Estimates, from a fitted model

For each compound: ML-estimated a-axis length [Å]; ML-estimated thermal conductivity λ [W/(m K)]; ML-estimated formation energy [eV/atom]; ML-estimated Young's modulus E [GPa]; ML-estimated bulk modulus B [GPa]
tetragonal Ir7 Nb6 Sm7 (space group P4/mbm), 7.3, 9, -0.56, 112, 133
cubic Zn0.2625Ca0.0875Sr0.33Ba0.32F2 (space group Fm-3m), 6.31, 1.2, -3.79, 73, 61
tetragonal Ni2 O4 Sn1 Sr1 (space group I-42m), 5.68, 3.8, -1.74, 120, 92
YFe1.96Cu0.04Si2 (space group I4/mmm), 3.87, 12, -0.62, 182, 130
cubic Ga1 Se8 Ti4 (space group F-43m), 9.8, 1.3, -1.20, 82, 76
rhombohedral Ni3 Se2 Sm2 (space group R-3m), 5.97, 5.1, -1.10, 103, 86
cubic Cu4 Ga1 Yb1 (space group F-43m), 7.1, 30, -0.28, 113, 111
tetragonal Ag2 Co1 Ge1 S4 (space group I-42m), 5.59, 0.9, -0.40, 57, 62
hexagonal O9 Rb2 Si3 Zr1 (space group P6_3/m), 7.0, 2.2, -3.15, 109, 72
trigonal Ba1 Mn1 S6 Te1 (space group P312), 7.2, 1.0, -0.81, 40.8, 33.9
FeOs (space group P63/mmc), 2.68, 57, 0.05, 448, 301
cubic Ce4 Ge1 Te1 (space group F-43m), 8.5, 1.0, -0.92, 61, 47.6
hexagonal Zr0.7Ni0.3Fe2 (space group P6_3/mmc), 6.4, 13, -0.25, 183, 147
Al14V2CoP2H8 (space group I4/m), 9.7, 3.2, -0.24, 128, 89
tetragonal HoCo0.08Ni1.92B2C (space group I4/mmm), 3.51, 22, -0.51, 204, 193
cubic Ga4 Ir3 (space group Ia-3d), 7.9, 11, -0.45, 182, 199